Bi2CoZrO6 (R3) by ML-r2SCAN meta-GGA => high-frequency dielectric constant 5.94
Ag5 Nd3 O10 Y2 (Cm, no. 8) by ML-r2SCAN meta-GGA => high-frequency dielectric constant 4.70
Ba3 Bi1 In4 Li1 Te8 (P1, no. 1) by ML-r2SCAN meta-GGA => electronic part of the relative permittivity at the r²SCAN level 8.6
B2 Sr1 Te4 (P2_1/c, no. 14) by ML-r2SCAN meta-GGA => high-frequency dielectric constant 7.77
CdAuO2 (P-1) by ML-HSEsol => high-frequency dielectric constant 5.71
Al10Co6Ni4O25 (P4) by ML-r2SCAN and HSE06 => high-frequency dielectric constant 3.63
F6 Ge1 Pd1 (R-3, no. 148) by ML-r2SCAN and HSE06 => high-frequency dielectric constant 2.44
Bi2 O13 Sc6 Sn1 (I4mm, no. 107) by ML-HSE06 hybrid DFT => high-frequency dielectric constant 4.86